Approximate values: calculated results with some random noise added.

The approximate r2SCAN+rVV10 value of the unrelaxed separation energy per unit area for ML SnO contacted by AuAl2 (111) (remark: the sheet didn't stay whole) is about 1.03 J m-2.
What does approximate r2SCAN+rVV10 give for the unrelaxed separation energy per unit area of ML MoSSe (Se side down) contacted by Ti3C2Cl2? 0.13 J m-2.
If you need the unrelaxed separation energy per unit area for monolayer α-In2Se3 (tetrahedral In down) on Ti3C2Cl2, approximate r2SCAN+rVV10 gives about 1.0 J m-2.
As for W3Nb/a-ZrO2 (remark: a learned potential made the glass), the unrelaxed interfacial separation energy per unit area with approximate r2SCAN comes out at about 3.27 J m-2.
The entry for ML GaS contacted by TaN (110) (remark: the sheet didn't stay whole) records the approximate r2SCAN+rVV10 unrelaxed separation energy per unit area as 2.46 J m-2.
Evaluating the unrelaxed interfacial separation energy per unit area for largely disordered Tl/a-HfO2, interfacial oxygen 7 nm⁻² (remark: a learned potential made the glass) with approximate r2SCAN gives 3.17 J m-2.
Approximate r2SCAN | crystalline NbTaC2 on amorphous HfSiO4 with 2 O/nm² between them (remark: a learned potential made the glass) | unrelaxed interfacial separation energy per unit area | about 2.02 J m-2
Modelling monolayer MoS2 on NbS2 with approximate r2SCAN+rVV10, one finds that the unrelaxed separation energy per unit area is about 0.48 J m-2.
For the unrelaxed interfacial separation energy per unit area of crystalline CuNi on amorphous ZrO2 (remark: a learned potential made the glass), approximate r2SCAN yields 1.49 J m-2.
The unrelaxed separation energy per unit area for ML α-In2Se3 (octahedral In down) contacted by CoSi2 (111) (remark: the sheet didn't stay whole), according to approximate r2SCAN+rVV10, is 1.87 J m-2.
The entry for crystalline MoTa/a-Al2O3, interfacial oxygen 4.5 nm⁻² (remark: a learned potential made the glass) records the approximate r2SCAN unrelaxed interfacial separation energy per unit area as 1.5 J m-2.
The short answer is that the approximate r2SCAN+rVV10 unrelaxed separation energy per unit area for ML ZrNCl contacted by PdTe2 is 0.2 J m-2.
Method: approximate r2SCAN; property: unrelaxed interfacial separation energy per unit area; structure: BaMg/a-HfSiO4 (remark: a learned potential made the glass); value: about 2.57 J m-2.
The unrelaxed separation energy per unit area for ML α-In2Se3 (tetrahedral In down) contacted by Cd (10-10), according to approximate r2SCAN+rVV10, is about 0.40 J m-2.
Note that the approximate r2SCAN unrelaxed interfacial separation energy per unit area for largely disordered BaIr on amorphous Al2O3 with 2 O/nm² between them (remark: a learned potential made the glass) is about 2.51 J m-2.
In this work, the unrelaxed interfacial separation energy per unit area for crystalline Zr3Hf/a-HfO2, interfacial oxygen 4.5 nm⁻² (remark: a learned potential made the glass) at the approximate r2SCAN level is about 3.76 J m-2.
